* PdIn on β-Ga2O3(100): ML-r²SCAN with HSE06 band edges (remark: this method failed a lab check) barrier height ΦBn 0.48 eV
* Rh₂PdGe₂ [Im3̄m]: ML-r²SCAN formation energy per atom -0.43 eV per atom
* CsNbB₂O₆ [Pmn2₁], titanium substitutional on niobium, at the defect's most favorable μ limit: ML-r²SCAN with HSE06 band edges (remark: further charges may be stable) formation energy (EF = Eg/2) 0.23 eV
* Im-3m Nb(111) on Fm-3m RbF(100): ML-r²SCAN+rVV10 with HSE06 band edges (remark: this method failed a lab check) barrier height ΦBn 0.89 eV
* Hf₃Sn₂Au₃ [P6̄m2]: ML-GGA-PBEsol estimated bandgap energy 0.00 eV
* P4/ncc tristrontium silicate (101) on R3̄c titanium(III) oxide (0001): ML-r²SCAN+rVV10 (remark: this method failed a lab check) work of interfacial separation 1.95 J/m^2
* Nb₁₂Bi₃Sb [Pmmm]: ML-r²SCAN estimated bandgap energy 0.00 eV
* CaAl₂Te₄(101̄4) surface [R3̄m]: ML-r²SCAN+rVV10 surface energy σ 0.36 J/m^2
* a-Si–Zr–W–Ca–O (12.9 at.% Si, 11.6 at.% Zr, 4.6 at.% W, 4 at.% Ca and 66.9 at.% O): ML-r²SCAN+rVV10 (remark: a learned potential made the glass) elastic modulus 72 GPa
* Co(0001) on SrF2(111) (fluorite structure): ML-r²SCAN+rVV10 (remark: this method failed a lab check) work of separation (WoS) 0.50 J/m^2
* PbTi₀.₇₅Zr₀.₂₅O₃/calcium hafnate heterojunction, (001) orientation, at the in-plane lattice constant of PbHfO₃: an ML model of a dielectric-dependent hybrid with spin–orbit coupling (remark: this method failed a lab check) conduction-band offset (CaHfO₃ minus PbZr₀.₂₅Ti₀.₇₅O₃) 2.79 eV
* Gd2SnBr2 [P-3m1]: ML-r²SCAN+rVV10 formation energy per atom -1.54 eV per atom
* K₃Rb₃P₂ [P2₁]: ML-r²SCAN+rVV10 B0 14.2 GPa
* Zr₅Te₈(0001) surface [R3̄m]: ML-r²SCAN+rVV10 E_vac − EF 3.69 eV
* La3(BO3)S3 [P-1]: ML-r²SCAN electron effective mass 0.79 m0
* largely disordered LuW/hafnium silicate, interfacial oxygen 4.5 nm⁻²: ML-r²SCAN (remark: a learned potential made the glass) unrelaxed Wad 3.04 J/m^2
* titanium aluminum carbide 312 on top of Ga₂AsSb (110): ML-r²SCAN interface energy -0.66 J/m^2
* AlGa₄As₂P₄ [P1]: ML-HSE estimated bandgap energy 0.00 eV
* N₂₀H₅F₅ [P1̄]: ML-r²SCAN+rVV10 estimated bandgap energy 4.94 eV
* ML zirconium diselenide in contact with thallium (0001): ML-r²SCAN+rVV10 with HSE06 band edges (remark: this method failed a lab check) barrier height ΦBn 0.21 eV
* Li₂TaNbO₄ [Pm], interstitial hydrogen atom: an ML model of the study of a defect (r²SCAN+rVV10, against HSE06's band edges) (remark: further charges may be stable) mid-gap defect formation energy in the most favourable chemical-potential limit 2.40 eV
* BaMg₄Ge₂(001) surface [Cmmm]: ML-r²SCAN surface energy σ 0.76 J/m^2
* HgGa₂GeSb₄ [I4̄]: ML-r²SCAN formation energy per atom -0.05 eV per atom
* Zr3Au on α-Ga2O3(0001): ML-r²SCAN with HSE06 band edges (remark: this method failed a lab check) barrier height ΦBn -0.04 eV
* FrRbSnO₃ [P2₁/m]: ML-r²SCAN direction-averaged coefficient of linear thermal expansion (CLTE) at 300 K 19.0 ppm/K
* Pm-3m KTaO3(110) on I4/mcm Ba3TiS5(001): ML-r²SCAN+rVV10 with HSE06 band edges valence-band offset (KTaO₃ minus Ba₃TiS₅) -2.78 eV
* ML bismuth oxychloride in contact with tantalum carbide (100): ML-r²SCAN+rVV10 work per unit area to rigidly separate the interface 0.48 J/m^2
* Zr₆Pt₇Al₁₆ [Fm3̄m]: ML-r²SCAN B0 158 GPa
* Cmcm aluminum titanate (010) on F4̄3m SiGe (110): ML-r²SCAN+rVV10 (remark: this method failed a lab check) work of interfacial separation 0.99 J/m^2
* R3̄m NaScO₂ (0001)/Ia3̄ thulium oxide (110) interface: ML-r²SCAN+rVV10 with HSE06 band edges (remark: 4f levels left out) valence-band offset (NaScO₂ minus Tm₂O₃) 0.20 eV
* RuAl on InAs(001): ML-r²SCAN with HSE06 band edges (remark: this method failed a lab check) barrier height ΦBn -0.33 eV
* RbCuF3 [Pm-3m]: ML-r²SCAN and HSE06 static εr 6.7